## Ba₂Ga₃Ge [Fmmm]
ML-r2SCAN+rVV10 results
E_f: -0.65 eV per atom

## Rb2YNb2O7 [Cmcm]
ML-DFT (r2SCAN) results
E_f: -2.92 eV per atom